Neither calculated nor measured, every value below is a machine-learned model's estimate of what the named method would find. Some random noise has been added.

Within surrogate r²SCAN, the interface segregation energy (referenced to the dopant inside the semiconductor, negative if the best interface site attracts it) for an extra C atom between lattice sites at the plane of contact between AuGa2 and SiGe(001) (remark: an idealized interface) comes to about -1.34 eV.
The surrogate r²SCAN prediction for the film-substrate work of separation (including relaxation, with the impurity remaining on the surface where it is more stable) of the Ir(111)/anti-CdI2-type Ta2C(0001) stack with 8.6 atoms/nm² of N between the layers (remark: not checked against measurements) is about 2.1 J m-2.
The short answer is that the surrogate r²SCAN relaxed separation energy per unit area for wurtzite-type ZnO(10-10) coated with Bi(0001), with a sheet density of 1.4e15 N atoms per cm² at the boundary (remark: not checked against measurements) is 0.05 J m-2.
Applied to a complex of a missing Si atom and Al incorporated on the Si sublattice in zincblende SiGe (F4̄3m, ordered arrangement of the alloy atoms), surrogate HSE06 gives the binding energy (positive if they attract) (between neutral defects) as 0.83 eV.
Question: For the Cu(111)/N-terminated TaN(10-12) (tungsten carbide type) interface after the addition of a sheet density of 7.8e14 N atoms per cm² (remark: not checked against measurements), what is the separation energy per unit area (after relaxation, impurity kept on the side that minimizes the energy) in surrogate r²SCAN? Answer: about 0.6 J m-2.
The surrogate HSE06 number for the E_b (neutral pair from neutral constituents, energy cost of separating the pair) of the As_{O}–Li_{i} pair in rhombohedral LaAlO3 (#167) is about 4.1 eV.
Modelling Sr(001) in contact with Zr-terminated aluminium diboride-type ZrB2(0001) across an interface containing 11.5 atoms of Mg per square nanometre (remark: this method has passed no lab check, and failed one on pairs that react) with surrogate r²SCAN+rVV10, one finds that the relaxed film-substrate work of separation is about 1.0 J m-2.
For diamond cubic silicon (Fd-3m) containing interstitial Ag attached to the vacancy-dopant cluster InV, the capture energy (drop in energy on adding one neutral interstitial to the neutral cluster) at the surrogate HSE06 level of theory is 3.46 eV.
The table lists the surrogate HSE06 stepwise interstitial binding energy for the complex formed when interstitial Au joins a vacancy with three P on neighbouring lattice sites in α-germanium (remark: all defects neutral) as 4.5 eV.
What does surrogate HSE06 give for the binding energy (positive if they attract) (between neutral defects) of the H–Ta complex (H_i–Ta_i) in B3 aluminum arsenide? about 2.2 eV.
[surrogate r²SCAN] The best-site segregation energy for a single Hf interstitial at the interface of Si(110) with an overlayer of Nb3Ga2 (relaxed from COD 1523839) (remark: an idealized interface) is -3.9 eV.
We consider one B atom in an interstitial position at the boundary between Si(110) and a film of Er3Si5 (remark: an idealized interface), for which the surrogate r²SCAN interface segregation energy (lowest-energy interface site minus semiconductor bulk site) is -4.4 eV.
The table lists the surrogate r²SCAN relaxed work of separation for the Cu(001)/Ta-terminated aluminium diboride-type TaB2(0001) stack with 3.8 atoms of N per square nanometre between the layers (remark: not checked against measurements) as about 2.9 J m-2.
The binding energy for neutral defects (energy released on pairing) that surrogate HSE06 assigns to a defect pair of Sc incorporated on the Si sublattice and vanadium incorporated on the Si sublattice in alpha-quartz silicon(IV) oxide (P3_221) is about 6.14 eV.
System: the Pd(001)/rutile-type SnO2(110) interface after the addition of an amount of F equivalent to 0.82 ML (remark: this method failed a lab check: a work of adhesion's change between two substrates); functional: surrogate r²SCAN+rVV10; interfacial work of separation (both surfaces relaxed, impurity retained by the one that binds it more strongly): 1.8 J m-2.
Checked the surrogate HSE06 E_bind (positive if bound) for neutral defects for Br on O's site next to Y on Ga's site in β-Ga2O3 (C2/m) and got 0.4 eV.
